However they are worded, all statements below give machine-learned estimates of the named method's results, not calculations or measurements. Some random noise has been added.

We consider the Al_Ge substitutional defect at the interface between Ta (bcc) and Ge(111) (remark: an idealized interface), for which the ML-r2SCAN interface segregation energy is 0.04 eV.
Using ML-r2SCAN, we find that the relaxed work of adhesion for the Ir(111)/GaN(10-10) (wurtzite structure) interface with a sheet density of 5.1e14 O atoms per cm² (remark: not checked against measurements) is about 0.8 J/m2.
As for the ScSi (CrB type)/Ge(001) interface with the C_Ge substitutional defect (remark: an idealized interface), the bulk-to-interface segregation energy with ML-r2SCAN comes out at about -1.78 eV.
The value we adopt for the ML-HSE06 pair dissociation energy (energy needed to split the neutral pair into isolated neutral defects) of As substituting for O adjacent to a single Zn atom replacing Al in α-Al2O3 is 1.82 eV.
If you need the segregation energy (energy change on moving the dopant from inside the semiconductor to its most stable interface site) for an extra Ni atom between lattice sites placed at the GdSi2 (ThSi2 type)-on-Si(110) interface (remark: an idealized interface), ML-r2SCAN gives -2.1 eV.
System: the Ti interstitial at the interface between Ca2N and Si(111) (remark: an idealized interface); functional: ML-r2SCAN; best-site segregation energy: -1.01 eV.
Modelling the Y(0001)/TaN(10-11) (ε-TaN structure) stack with 13.7 Mn atoms per square nanometre between the layers (remark: not checked against measurements) with ML-r2SCAN, one finds that the film-substrate work of separation (including relaxation, with the impurity remaining on the surface where it is more stable) is 3.79 J/m2.
The ML-HSE06 result for the pairwise binding energy of a pair of adjacent defects in silicon comprising the Sr_Si substitutional defect and Ca substituting for Si (remark: all defects neutral) is about 2.3 eV.
In the ML-r2SCAN description of RuAl(110) bonded to TaB(111) (CrB structure) with Zr at 13.8 atoms per nm² in between (remark: not checked against measurements), the relaxed work of adhesion is 3.25 J/m2.
